Output of a DFT surrogate (not simulated directly):

When monoclinic AsCoIrSc4Se (No. 11) is calculated with ML-PBEsol+SOC, the resistivity ρ at 300 K is 74 μΩ-cm. We ran ML-r2SCAN on orthorhombic As8HfLa3Sr2Y (No. 42) and found that its resistivity ρ at 300 K is 55 μΩ-cm. When MgZr3Se4 (Pm-3m) is calculated with ML-PBEsol, the resistivity ρ at 300 K is 54 μΩ-cm. When trigonal In3NiRh2 (No. 164) is calculated with ML-r2SCAN, the resistivity ρ at 300 K is 14 μΩ-cm. When orthorhombic Cu2Hf3MoNb12 (No. 67) is calculated with ML-r2SCAN, the resistivity ρ at 300 K is 55 μΩ-cm. We ran ML-PBEsol on orthorhombic CCuZr3 (No. 63) and found that its resistivity ρ at 300 K is 69 μΩ-cm. When YCoGe2 (Cmcm) is calculated with ML-r2SCAN, the resistivity ρ at 300 K is 25 μΩ-cm. We ran ML-r2SCAN on Si2Tc2Pt3 (Imm2) and found that its resistivity ρ at 300 K is 47 μΩ-cm. We ran ML-r2SCAN on triclinic Gd3Ir4Pd17V4 (No. 2) and found that its resistivity ρ at 300 K is 56 μΩ-cm. When CuCd (I-4) is calculated with ML-PBEsol+SOC, the resistivity ρ at 300 K is 7 μΩ-cm. We ran ML-r2SCAN on cubic Ni2SnTa3 (No. 227) and found that its resistivity ρ at 300 K is 254 μΩ-cm. We ran ML-PBEsol+SOC on hexagonal NbNi2Sb (No. 194) and found that its resistivity ρ at 300 K is 87 μΩ-cm. When SmCo2Ge2 (I4/mmm) is calculated with ML-r2SCAN, the resistivity ρ at 300 K is 19 μΩ-cm. When Sr8CuGa2 (C2/m) is calculated with ML-PBEsol, the resistivity ρ at 300 K is 117 μΩ-cm. We ran ML-PBEsol on tetragonal Mg5S4Sb (No. 87) and found that its resistivity ρ at 300 K is 48 μΩ-cm. We ran ML-r2SCAN on monoclinic GaPRh2 (No. 14) and found that its resistivity ρ at 300 K is 45 μΩ-cm.